Surrogate-model predictions

surrogate r2SCAN+rVV10 gives Fe2B(101) (I4/mcm) on a GeTe(11-20) (R3m) substrate (remark: this method failed a lab check: work of separation) a work of separation of 1.97 J/m².

surrogate r2SCAN+rVV10 gives CuMnAs(001) (P4/nmm) on a ZnGa2S4(100) (I-4) substrate (remark: this method failed a lab check: work of separation) a work of separation of 1.4 J/m².

surrogate r2SCAN+rVV10 gives I4/mcm CuAl2(101) on I4/mmm NbPd3(101) a work of separation of 3.95 J/m².

surrogate r2SCAN+rVV10 gives Pm-3m LaB6(111) on Pbcm CaNb2O4(010) (remark: this method failed a lab check: work of separation) a work of separation of 1.03 J/m².

surrogate r2SCAN+rVV10 predicts that BaCu2O2(001) (I41/amd) on a CsH(100) (Fm-3m) substrate has a work of separation of 0.71 J/m².

surrogate r2SCAN+rVV10 gives Pd(111) on BaO-ended BaZrO3(001) (cubic perovskite structure) (remark: this method failed a lab check: a work of adhesion's change between two substrates) a work of separation of 1.03 J/m².

surrogate r2SCAN+rVV10 predicts that Fe2O3(0001) (R-3c) on a Bi2Te2S(0001) (R-3m) substrate has a work of separation of 0.48 J/m².

surrogate r2SCAN+rVV10 gives LuRh2(111) (Fd-3m) on a Ti3InN(111) (Pm-3m) substrate a work of separation of 4.95 J/m².

surrogate r2SCAN+rVV10 gives Pnma Sb2S3(101) on Pa-3 SrN2O6(100) a work of separation of 0.21 J/m².

surrogate r2SCAN+rVV10 gives Sr2Nb2O7(010) (Cmc21) on a BiTaO4(010) (Pnna) substrate a work of separation of 0.71 J/m².

surrogate r2SCAN+rVV10 gives P6222 NbSi2(10-10) on P4/mbm Ta3B2(100) a work of separation of 5.08 J/m².

surrogate r2SCAN+rVV10 gives Fm-3m Pd(100) on I-42d MgSiAs2(001) (remark: this method failed a lab check: work of separation) a work of separation of 3.38 J/m².

surrogate r2SCAN+rVV10 predicts that ZrW2(110) (Fd-3m) on a RbSmO2(10-14) (R-3m) substrate (remark: this method failed a lab check: work of separation) has a work of separation of 1.73 J/m².

surrogate r2SCAN+rVV10 gives P4/mmm TaRu(110) on Pm-3m ErMg(111) a work of separation of 3.27 J/m².

surrogate r2SCAN+rVV10 predicts that Pm-3m RuAl(110) on Fm-3m Pt(111) has a work of separation of 4.83 J/m².

surrogate r2SCAN+rVV10 gives ZrSi2(010) (Cmcm) on a KErS2(10-14) (R-3m) substrate (remark: this method failed a lab check: work of separation) a work of separation of 1.16 J/m².

surrogate r2SCAN+rVV10 gives Na2S(111) (Fm-3m) on a TiO2(101) (P42/mnm) substrate a work of separation of 0.42 J/m².

surrogate r2SCAN+rVV10 gives YPt3(100) (Pm-3m) on a MoP(0001) (P-6m2) substrate a work of separation of 5.24 J/m².

surrogate r2SCAN+rVV10 predicts that AuSn4(001) (Ccce) on a C(0001) (P63/mmc) substrate has a work of separation of 0.34 J/m².

surrogate r2SCAN+rVV10 predicts that AgMg(110) on Li2O(110) (remark: this method failed a lab check: a work of adhesion's change between two substrates) has a work of separation of 1.15 J/m².

surrogate r2SCAN+rVV10 predicts that AuSn(10-10) (P63/mmc) on a SrGeTeO6(11-20) (P312) substrate (remark: this method failed a lab check: work of separation) has a work of separation of 1.55 J/m².

surrogate r2SCAN+rVV10 gives WC(11-20) (P-6m2) on a ScN(100) (Fm-3m) substrate (remark: this method failed a lab check: work of separation) a work of separation of 1.81 J/m².

surrogate r2SCAN+rVV10 predicts that HoRh(110) (Pm-3m) on a GaF3(01-12) (R-3c) substrate (remark: this method failed a lab check: work of separation) has a work of separation of 1.93 J/m².

surrogate r2SCAN+rVV10 predicts that Mo2C(101) (Pbcn) on a KTbS2(0001) (R-3m) substrate (remark: this method failed a lab check: work of separation) has a work of separation of 0.82 J/m².

surrogate r2SCAN+rVV10 gives SrPd5(10-10) (P6/mmm) on an InPS4(100) (I-4) substrate (remark: this method failed a lab check: work of separation) a work of separation of 1.89 J/m².

surrogate r2SCAN+rVV10 gives SrSnO3(001) (Pnma) on a LaCuOSe(102) (P4/nmm) substrate a work of separation of 1.21 J/m².

surrogate r2SCAN+rVV10 predicts that Pnma ZrGe(001) on Aea2 Si2CN4(100) (remark: this method failed a lab check: work of separation) has a work of separation of 1.42 J/m².

surrogate r2SCAN+rVV10 predicts that I4/mmm Pa(110) on Pm-3m CsHgF3(100) (remark: this method failed a lab check: work of separation) has a work of separation of 5.23 J/m².

surrogate r2SCAN+rVV10 predicts that HfN(100) (Fm-3m) on an YSi(010) (Cmcm) substrate has a work of separation of 1.34 J/m².

surrogate r2SCAN+rVV10 predicts that Fd-3m Fe3O4(111) on Fm-3m Ag(111) has a work of separation of 1.38 J/m².

surrogate r2SCAN+rVV10 gives Al(111) (Fm-3m) on a CaCl2(110) (Pnnm) substrate (remark: this method failed a lab check: work of separation) a work of separation of 0.24 J/m².

surrogate r2SCAN+rVV10 gives Pm-3m LaZn(111) on R-3c Ni3C(10-14) a work of separation of 3.48 J/m².